MgRhIn₅ [No. 123], neutral Mg vacancy (V_Mg), Mg-rich; ML-DFT-r2SCAN; E_f: 0.31 eV
Bi₂O₂(C₄O₄) [No. 12], neutral O vacancy (V_O), O-rich; ML-r²SCAN+rVV10; E_f: 3.69 eV